Surrogate-model predictions

cubic Cu3Au(111) grown on hexagonal WB2(0001)
functional: surrogate r2SCAN+rVV10
work of separation per unit area: 4.01 J m-2

cubic Laves phase MgCu2(111) grown on trigonal CaMg2Bi2(0001)
functional: surrogate r2SCAN+rVV10
remark: this method failed a lab check: work of separation
work of separation per unit area: 2 J m-2

defect chalcopyrite ZnAl2Te4(100) grown on orthorhombic KAuO2(010)
functional: surrogate r2SCAN+rVV10
work of separation per unit area: 0.26 J m-2

CsCl-type TiRe(111) grown on cubic AcH2(111)
functional: surrogate r2SCAN+rVV10
work of separation per unit area: 3.15 J m-2

monoclinic TaSe3(10-1) grown on hexagonal Tm(0001)
functional: surrogate r2SCAN+rVV10
work of separation per unit area: 3 J m-2

monoclinic ZrTe3(001) grown on cubic ZnGa2O4(100)
functional: surrogate r2SCAN+rVV10
remark: this method failed a lab check: work of separation
work of separation per unit area: 0.38 J m-2

bct In(110) grown on cubic VH2(111)
functional: surrogate r2SCAN+rVV10
work of separation per unit area: 1.19 J m-2

cubic CoSi(110) grown on hexagonal WN(10-12)
functional: surrogate r2SCAN+rVV10
work of separation per unit area: 4.34 J m-2

D019 Ti3Al(10-10) grown on orthorhombic PtGe2(010)
functional: surrogate r2SCAN+rVV10
work of separation per unit area: 3.45 J m-2

cubic BAs(110) grown on orthorhombic Ca3SiO(100)
functional: surrogate r2SCAN+rVV10
work of separation per unit area: 1.09 J m-2

Pm-3m ScPt3(100) on P42/mnm RuO2(110)
functional: surrogate r2SCAN+rVV10
work of separation per unit area: 3.16 J m-2

tetragonal CoPt(001) grown on trigonal Ag2BaS2(0001)
functional: surrogate r2SCAN+rVV10
remark: this method failed a lab check: work of separation
work of separation per unit area: 1.61 J m-2

cubic Cu3Au(100) grown on cubic GaSb(100)
functional: surrogate r2SCAN+rVV10
remark: this method failed a lab check: work of separation
work of separation per unit area: 2.02 J m-2

face-centered cubic Ac(111) grown on hexagonal WC(10-10)
functional: surrogate r2SCAN+rVV10
work of separation per unit area: 3.53 J m-2

cubic Mo3Ga(110) grown on cubic Nb3Pt(100)
functional: surrogate r2SCAN+rVV10
work of separation per unit area: 5.24 J m-2

Fm-3m CoSi2(110) on P21/c Pd7Se2(100)
functional: surrogate r2SCAN+rVV10
work of separation per unit area: 3.13 J m-2

hcp Er(10-11) grown on hexagonal WS2(0001)
functional: surrogate r2SCAN+rVV10
remark: this method failed a lab check: work of separation
work of separation per unit area: 1.63 J m-2

hexagonal LaGa2(10-11) grown on tetragonal Zr3Te(101)
functional: surrogate r2SCAN+rVV10
work of separation per unit area: 2.09 J m-2

TiSi2(021) [Cmcm] grown on cubic CoSi2(110)
functional: surrogate r2SCAN+rVV10
work of separation per unit area: 3.06 J m-2

cubic Ir(111) grown on C11b TaNi2(110)
functional: surrogate r2SCAN+rVV10
work of separation per unit area: 5.5 J m-2

tetragonal MoB(001) grown on sillenite-type Bi12SiO20(100)
functional: surrogate r2SCAN+rVV10
remark: this method failed a lab check: work of separation
work of separation per unit area: 1.4 J m-2

cubic YN(100) grown on kesterite-type Cu2ZnSnS4(001)
functional: surrogate r2SCAN+rVV10
work of separation per unit area: 1.28 J m-2

cubic Laves phase MgCu2(111) grown on β-DyH2(111)
functional: surrogate r2SCAN+rVV10
work of separation per unit area: 2.03 J m-2

face-centered cubic Pd(111) grown on cubic PbSe(111)
functional: surrogate r2SCAN+rVV10
remark: this method failed a lab check: work of separation
work of separation per unit area: 1.4 J m-2